Machine-learning estimates, not calculations

{"compound": "F-43m ScNiSb(110) on P2/c MgWO4(110)", "method": "ML-predicted r2SCAN+rVV10", "W_sep [J m-2]": 1.02}